Estimated by a model fitted to DFT

ML-predicted r2SCAN+rVV10 gives cubic LaS (100) on a hcp Os (0001) substrate an ideal work of separation of 2.4 J m-2.

ML-predicted r2SCAN+rVV10 gives α-Ge3N4 (10-10) on a cubic Rb2Se (110) substrate an ideal work of separation of 1.77 J m-2.

ML-predicted r2SCAN+rVV10 predicts that the B-terminated Ta2B (001) (CuAl2 type)–Ir (001) interface (remark: this method has passed no lab check, and failed one on pairs that react) has an ideal work of separation of 5.96 J m-2.

ML-predicted r2SCAN+rVV10 gives Pm-3m TmAu(110) on I4/mmm Sm2O2Te(103) (remark: this method failed a lab check: work of separation) an ideal work of separation of 1.5 J m-2.

ML-predicted r2SCAN+rVV10 predicts that cubic PrB6 (111) on a hexagonal NiSb (10-10) substrate has an ideal work of separation of 0.96 J m-2.

ML-predicted r2SCAN+rVV10 gives fcc Au (100) on a trigonal Se (10-10) substrate (remark: this method failed a lab check: work of separation) an ideal work of separation of 0.88 J m-2.

ML-predicted r2SCAN+rVV10 gives cubic TiNiSn (110) on a sulvanite-type Cu3TaTe4 (110) substrate an ideal work of separation of 1.31 J m-2.

ML-predicted r2SCAN+rVV10 gives P63/mmc TaS2(0001) on Pnnm FeSe2(101) (remark: this method failed a lab check: work of separation) an ideal work of separation of 0.43 J m-2.